These calculated values have been blurred a little, so none is exact

α-Al2O3 in R-3c, N on O's site next to a vacancy of O by approximate HSE06 → reaction energy gain for N_O(+1) + v_O(+2) → N_O–v_O(+3) 0.55 eV
monoclinic ZrO2, nearest-neighbor pair of substitutional Ge on the Zr sublattice and a Ga_Zr substitution by approximate HSE06 → pair binding energy at total charge 0 0.47 eV
4H-SiC, complex of substitutional Ga on the Si sublattice and a Ga_Si substitution by approximate HSE06 → binding energy (Fermi level at mid-gap) -0.39 eV
wurtzite GaN, As on N's site by approximate HSE06 → ε(+1/0) above the valence band maximum 0.02 eV
monoclinic HfO2, nearest-neighbour pair of Al substituting for Hf and Ba on the Hf sublattice by approximate HSE06 (remark: the host may rearrange around Al_Hf–Ba_Hf(0); the host may rearrange around Ba_Hf(0)) → binding energy of the complex formed via Al_Hf(0) + Ba_Hf(0) → Al_Hf–Ba_Hf(0) 1.94 eV
HfZrO4 in Pc, W at a site normally held by Hf and one F atom in place of a host O atom on neighbouring sites, an ordered alloy by approximate HSE06 → energy of the +3/+2 transition below the conduction band bottom 2.82 eV
bixbyite In2O3, Ga on In's site next to Mo on In's site by approximate HSE06 → complex binding energy, Ga_In(0) + Mo_In(+1) → Ga_In–Mo_In(+1) 0.35 eV
α-quartz GeO2 in P3121, N at an O site beside Al at a Ge site by approximate HSE06 (remark: Al_Ge–N_O(+2) has rearranged away from the named sites; the host may rearrange around Al_Ge–N_O(+2)) → +2/+1 level relative to the VBM 1.37 eV
InGaZnO4 in P2/m, complex of N occupying one O site and a single F interstitial at nearest-neighbour separation, an ordered alloy by approximate HSE06 (remark: N_O–F_i(0) can rearrange into a lower defect; the host may rearrange around N_O–F_i(0); N_O–F_i can rearrange into a lower defect; F_i can rearrange into a lower defect) → fixed-charge binding energy (q = 0) 1.56 eV
2H-WSe2 in P63/mmc, N on Se's site by approximate HSE06 (remark: at or just beyond a band edge in HSE06) → +1/0 thermodynamic level (from VBM) 0.35 eV
CaF2 in Fm-3m, one La atom in place of a host Ca atom as a nearest neighbour of substitutional Na on the Ca site by approximate HSE06 → binding energy with pair and constituents neutral 8.19 eV
β-Ga2O3, single Li atom replacing Ga as a nearest neighbour of Al at a site normally held by Ga by approximate HSE06 → E_C − ε(0/-1) 2.68 eV
bulk hexagonal BN, V_B defect paired with Al at a site normally held by B at nearest-neighbour distance by approximate HSE06 (remark: Al_B–v_B(-2) has rearranged away from the named sites; Al_B–v_B(-3) has rearranged away from the named sites; Al_B–v_B(-3) may not be converged) → ε(-2/-3) − E_V 5.1 eV
hafnon, HfSiO4, B_Si substitutional defect immediately neighbouring H at an interstitial site by approximate HSE06 → energy of the 0/-2 transition above the valence band top 6.26 eV
rhombohedral LaAlO3, N in place of one O atom paired with a H_i interstitial by approximate HSE06 → 0/-2 charge-state transition energy above the VBM 5.01 eV
silicon, one O atom in an interstitial position next to one C atom in place of a host Si atom by approximate HSE06 → neutral complex dissociation energy 0.21 eV
hexagonal La2O3 in P-3m1, Zr occupying one La site as a nearest neighbour of one Ge atom in place of a host La atom by approximate HSE06 (remark: Ge_La–Zr_La(0) has rearranged away from the named sites; the host may rearrange around Ge_La–Zr_La(0)) → transition level above valence band (+2/0) 3.81 eV
MoS2 in P63/mmc, Co_i, q = +1, bulk 2H, unpaired electrons: 2 by approximate HSE06 → long-range migration barrier (within the (0 0 1) plane) 0.44 eV